Rough figures, taken from calculations and perturbed at random.

Property: partitioning energy (bulk AlN minus bulk GaN); system: the AlN/GaN(0001) heterojunction with an interfacial Se_N defect (areal density 2.85 × 10¹⁴ cm⁻²); approximate HSE06 value: 0.84 eV.
Approximate r2SCAN puts the partition energy ΔE (in Ge − in Si0.25Ge0.75) for C substituting for Ge or Si at the interface of Ge grown on Si0.25Ge0.75(001) (areal density 1.59 × 10¹⁴ cm⁻²) (remark: the alloy is an ordered stand-in) at 0.1 eV.
Going by approximate r2SCAN, the impurity energy in bulk Si0.75Ge0.25 relative to bulk silicon for substitutional Bi on Ge or Si sites at the Si0.75Ge0.25/Si(001) interface (areal density 1.69 × 10¹⁴ cm⁻²) (remark: the alloy is an ordered stand-in) should be 0.00 eV.
Approximate r2SCAN puts the impurity energy in bulk Si0.5Ge0.5 relative to bulk germanium for substitutional B on Ge or Si sites at the Si0.5Ge0.5/Ge(001) interface (areal density 1.55 × 10¹⁴ cm⁻²) (remark: the alloy is an ordered stand-in) at about 0.3 eV.
Next is As in place of N at the interface of In0.25Ga0.75N on GaN(0001) (2.85×10¹⁴ per cm²), where approximate r2SCAN puts the partitioning energy (bulk In0.25Ga0.75N minus bulk GaN) at about -0.37 eV.
The approximate HSE06 data give the partitioning energy (bulk Al0.25Ga0.75N minus bulk GaN) for Be incorporated on Al or Ga sites at the Al0.25Ga0.75N/GaN(0001) heterojunction interface (areal density 2.85 × 10¹⁴ cm⁻²) as -0.02 eV.
Q: What is the approximate r2SCAN partitioning energy (bulk Al0.25Ga0.75As minus bulk GaAs) for Mn incorporated on Al or Ga sites at the Al0.25Ga0.75As/GaAs(001) heterojunction interface (areal density 1.56 × 10¹⁴ cm⁻²)? A: about 0.0 eV.
For substitutional Tl on Ge or Si sites at the Si0.5Ge0.5/Si(001) interface (areal density 1.69 × 10¹⁴ cm⁻²) (remark: the alloy is an ordered stand-in), approximate r2SCAN gives the impurity energy in bulk Si0.5Ge0.5 relative to bulk silicon as about -0.34 eV.
The approximate r2SCAN result for the impurity energy in bulk GaAs relative to bulk germanium of Cu as an interstitial at the interface of GaAs on Ge(001) (1.55×10¹⁴ per cm²) (remark: another sort of site lies lower) is about 0.3 eV.
Turning to substitutional S on Ge or Si sites at the Si0.5Ge0.5/Ge(001) interface (areal density 1.55 × 10¹⁴ cm⁻²) (remark: the alloy is an ordered stand-in), the approximate HSE06 impurity energy in bulk Si0.5Ge0.5 relative to bulk germanium amounts to -0.3 eV.
If you need the partitioning energy (bulk Al0.25Ga0.75N minus bulk GaN) for Cd incorporated on Al or Ga sites at the Al0.25Ga0.75N/GaN(0001) heterojunction interface (areal density 2.85 × 10¹⁴ cm⁻²), approximate r2SCAN gives 0.0 eV.
Entry for H_i at the AlAs/GaAs(001) heterointerface (areal density 1.56 × 10¹⁴ cm⁻²) (remark: a nearly equal site gives another shift): approximate HSE06 partitioning energy (bulk AlAs minus bulk GaAs) = about -0.09 eV.
The predicted E(impurity in Ge) − E(impurity in Si) for Ga_Ge or Ga_Si at the Ge/Si(110) interface (areal density 1.59 × 10¹⁴ cm⁻²), using approximate r2SCAN, is -0.5 eV.
Approximate r2SCAN predicts the partition energy ΔE (in Ge − in Si0.25Ge0.75) for interstitial sodium at the interface of germanium grown on (001)-oriented Si0.25Ge0.75 (areal density 1.59 × 10¹⁴ cm⁻²) (remark: the alloy is an ordered stand-in) to be about 0.1 eV.
